V2Ac3Sb3O14 [R-3m, No. 166], (11-20) slab, from the bulk band edges by ML-r2SCAN+U => VBM depth below vacuum 4.21 eV
Sc2CrO6 [C2/c], (20-1) surface, from the bulk band edges by ML-hybrid DFT (HSE06) => VBM depth below vacuum 8.57 eV
AcF3 [P63/mmc], (10-13) surface, from the bulk band edges by ML-hybrid DFT (HSE06) => VBM depth below vacuum 9.75 eV
strontium calcium zinc fluoride SrCaZnF6 [P-31c, No. 163], (2-1-12) slab, from the bulk band edges by ML-hybrid DFT (HSE06) => VBM depth below vacuum 9.37 eV
aluminum antimonide [F-43m, No. 216], (100) slab, from the bulk band edges by ML-hybrid DFT (HSE06) => VBM depth below vacuum 5.30 eV
silver aluminum sulfide [C2/c, No. 15], (13-1) slab, from the bulk band edges by ML-hybrid DFT (HSE06) => VBM depth below vacuum 6.66 eV
strontium magnesium vanadium oxide SrMg2V2O8 [R-3, No. 148], (01-12) slab, from the bulk band edges by ML-DFT (r2SCAN) => VBM depth below vacuum 7.60 eV
GaGeTe3 [P-31m], (10-11) surface, from the bulk band edges by ML-hybrid DFT (HSE06) => VBM depth below vacuum 5.48 eV